compound  symmetry  functional  atomization energy per atom [eV/atom]
CaRh2Mg  I4  ML-r²SCAN  4.0